Machine-learning estimates, not calculations

ML-predicted r2SCAN+rVV10 run on WC(10-11)/Ir(100) finished: work of separation = 6.1 J/m²
ML-predicted r2SCAN+rVV10 run on CuInSe2(110)/Rb2TeCl6(110) finished: work of separation = 0.4 J/m²
ML-predicted r2SCAN+rVV10 run on Ti-ended Ti2GaC(0001) covered by Pt(001) (remark: this method has passed no lab check, and failed one on pairs that react) finished: work of separation = 6.7 J/m²
ML-predicted r2SCAN+rVV10 run on SrMg(110)/TaMoN(001) finished: work of separation = 1.5 J/m²
ML-predicted r2SCAN+rVV10 run on La2BiO2(103)/Ta2Si(101) finished: work of separation = 1.9 J/m²
ML-predicted r2SCAN+rVV10 run on Ti(0001)/MgWO4(010) (remark: this method failed a lab check: work of separation) finished: work of separation = 2.9 J/m²
ML-predicted r2SCAN+rVV10 run on HgIn(10-14)/Ba3Nb2O8(01-15) (remark: this method failed a lab check: work of separation) finished: work of separation = 0.6 J/m²
ML-predicted r2SCAN+rVV10 run on Mo3B2(201)/MgRh2O4(110) (remark: this method failed a lab check: work of separation) finished: work of separation = 4 J/m²